Estimates, from a fitted model

Parameter used for SbTiAlO6 — ML-estimated static dielectric constant: 21